Approximate values: calculated results with some random noise added.

Question: For InAlN (In fraction 0.125)/AlGaN (Al fraction 0.9375), coherently strained to (0001)-oriented AlN (remark: this method failed a lab check: barrier for holes), what is the valence band offset ΔEv (positive if lower in Al₀.₉₃₇₅Ga₀.₀₆₂₅N) in approximate HSE06 + spin-orbit coupling? Answer: about 0.04 eV.
In approximate dielectric-dependent hybrid + spin-orbit coupling, the valence band offset ΔEv (positive if lower in β-Al₀.₂₅In₀.₅Ga₁.₂₅O₃) associated with β-In0.5Ga1.5O3/β-Al0.25In0.5Ga1.25O3 on β-Al0.25In0.5Ga1.25O3(001) (remark: this method failed a lab check: barrier for holes) is -0.34 eV.
[approximate dielectric-dependent hybrid + spin-orbit coupling] The valence band offset ΔEv (positive if lower in β-In₀.₂₅Ga₁.₇₅O₃) for β-Ga2O3/β-In0.25Ga1.75O3 on β-In0.25Ga1.75O3(−201) (remark: this method failed a lab check: barrier for holes) is -0.05 eV.
The approximate dielectric-dependent hybrid + spin-orbit coupling value of the valence band offset ΔEv (positive if lower in β-Al₀.₇₅Ga₁.₂₅O₃) for β-Al₀.₅In₀.₂₅Ga₁.₂₅O₃/β-(Al₀.₃₇₅Ga₀.₆₂₅)₂O₃, coherently strained to (010)-oriented β-Al₀.₂₅Ga₁.₇₅O₃ (remark: this method failed a lab check: barrier for holes) is about 0.10 eV.
Note on InAs/In0.375Al0.625As0.3125Sb0.6875 on InAs(001): valence band offset ΔEv (positive if lower in In₀.₃₇₅Al₀.₆₂₅As₀.₃₁₂₅Sb₀.₆₈₇₅) with approximate HSE06 + spin-orbit coupling is about -0.08 eV.
The valence band offset ΔEv (positive if lower in GaAs) obtained with approximate HSE06 + spin-orbit coupling for GaAsP (P fraction 0.8125)/GaAs, coherently strained to (001)-oriented GaAs is about -0.3 eV.
Note on InGaAs (In fraction 0.6875)/In₀.₈₇₅Al₀.₁₂₅As₀.₆₈₇₅P₀.₃₁₂₅, coherently strained to (001)-oriented InP: valence band offset ΔEv (positive if lower in In₀.₈₇₅Al₀.₁₂₅As₀.₆₈₇₅P₀.₃₁₂₅) with approximate HSE06 + spin-orbit coupling is about 0.28 eV.
This section concerns AlAs0.5Sb0.5/GaAs0.3125Sb0.6875 on InP(001), whose valence band offset ΔEv (positive if lower in GaAs₀.₃₁₂₅Sb₀.₆₈₇₅) in approximate HSE06 + spin-orbit coupling is about -0.61 eV.
